Approximate values: calculated results with some random noise added.

According to approximate HSE06, the metastable transition level below conduction band (+5/+4) for Mg on Zr's site next to N on O's site in monoclinic ZrO2 (P21/c) (remark: Mg_Zr–N_O(+5) has rearranged away from the named sites; Mg_Zr–N_O(+5) may not be converged) equals about 3.4 eV.
In the approximate HSE06 description of C on O's site next to interstitial F in monoclinic HfO2 (P21/c) (remark: C_O–F_i can rearrange into a lower defect), the metastable transition level below conduction band (-2/-3) is about 2.49 eV.
The approximate HSE06 value of the metastable transition level below conduction band (-1/-2) for a vacancy–Hf defect pair (V_Zr–Hf_Zr) in m-ZrO2 (remark: the host may rearrange around Hf_Zr–v_Zr(-1); Hf_Zr–v_Zr can rearrange into a lower defect) is 2.66 eV.
With exchange and correlation described by approximate HSE06, the metastable transition level below conduction band (+1/0) for Ca on Hf's site next to interstitial H in monoclinic HfO2 (P21/c) (remark: the host may rearrange around Ca_Hf–H_i(+1)) is 4.24 eV.
[approximate HSE06] The metastable transition level below conduction band (-1/-2) for a N–B defect pair (N_B–B_N) in h-BN (P63/mmc, no. 194) is about 4.75 eV.
Our approximate HSE06 estimate of the metastable transition level below conduction band (+2/+1) for a C–Be defect pair (C_O–Be_Ga) in monoclinic Ga2O3 is 1.3 eV.
According to approximate HSE06, the metastable transition level below conduction band (+2/+1) for a F–F defect pair (F_O–F_O) in B1 MgO equals 0.51 eV.
The approximate HSE06 functional places the metastable transition level below conduction band (+1/0) for Si on Hf's site next to interstitial H in HfZrO4 (Pc, an ordered alloy) at 0.3 eV.
If you need the metastable transition level below conduction band (0/-1) for a Ge–C defect pair (Ge_Si–C_Si) in alpha-quartz SiO2, approximate HSE06 gives about 0.7 eV.
Q: What is the approximate HSE06 metastable transition level below conduction band (-3/-4) for a Ti–N defect pair (Ti_Hf–N_O) in ferroelectric orthorhombic HfO2? A: -0.2 eV.
For Cl on O's site next to Hf on Zr's site in monoclinic ZrO2 (P21/c) (remark: Cl_O–Hf_Zr(+3) has rearranged away from the named sites; the host may rearrange around Cl_O–Hf_Zr(+3)), the approximate HSE06 metastable transition level below conduction band (+3/+2) is about 4.6 eV.
Within approximate HSE06, the metastable transition level below conduction band (+3/+2) for a F–N defect pair (F_i–N_O) in monoclinic ZrO2 (P21/c, no. 14) (remark: N_O–F_i(+3) can rearrange into a lower defect; the host may rearrange around N_O–F_i(+3); N_O–F_i can rearrange into a lower defect) comes to 3.02 eV.
With exchange and correlation described by approximate HSE06, the metastable transition level below conduction band (0/-1) for a Sc–C defect pair (Sc_Zr–C_O) in monoclinic ZrO2 is about 2.01 eV.
The approximate HSE06 data give the metastable transition level below conduction band (-1/-2) for Ca on La's site next to a vacancy of La in rhombohedral LaAlO3 (R-3c) as 4.3 eV.
The metastable transition level below conduction band (-2/-3) that approximate HSE06 assigns to a Si–Ga defect pair (Si_Zr–Ga_Zr) in m-ZrO2 (remark: some electrons of Ga_Zr–Si_Zr(-3) may be the host's own; the host may rearrange around Ga_Zr–Si_Zr(-3)) is 0.04 eV.
